{"formula": "Pt", "sg": "Fm-3m", "case": "dilute Ga solute", "xc": "ML-r²SCAN", "heat of solution from its element [eV]": -1.84}
{"formula": "monoclinic Al1 O9 V3", "sg": "C2/c", "case": "Li interstitial (Li_i)", "xc": "ML-r2SCAN with HSE06 band edges", "remark": "further charges may be stable", "transition level above valence band (+1/0) [eV]": 3.05}
{"formula": "β-Sc2O3/β-Al0.75In0.25GaO3 on β-Al0.25Ga1.75O3(010)", "xc": "an ML model of a dielectric-dependent hybrid+SOC", "remark": "this method failed a lab check", "hole barrier from the first layer into the second [eV]": 0.09}
{"formula": "amorphous H33Zr50Ta9O8 at 2.107 g/cm³", "xc": "ML-r²SCAN", "remark": "a learned potential made the glass", "static dielectric constant": 16.6}
{"formula": "amorphous Co65Al18B9Si8", "xc": "ML-r²SCAN", "remark": "a learned potential made the glass", "density [g/cm³]": 7.06}
{"formula": "amorphous Co77B10Si13", "xc": "ML-r²SCAN", "remark": "a learned potential made the glass", "density [g/cm³]": 8.03}
{"formula": "orthorhombic Au2 Cu1 Sr3", "sg": "Pnma", "xc": "ML-r²SCAN", "bulk modulus [GPa]": 35.5}
{"formula": "orthorhombic Ca3 Ge2 Sr1", "sg": "Pmc21", "xc": "ML-r²SCAN", "bulk modulus [GPa]": 36.7}